Estimates for ideal, clean interfaces

Compound  Theory  Work of separation [J/m²]
Cmcm InBr(010) on Pmn21 Te2SO7(010)  ML-r2SCAN+rVV10  0.2
Ti3AlN (100) (Pm-3m)/ScAs (100) (Fm-3m) junction  ML-r2SCAN+rVV10  1.7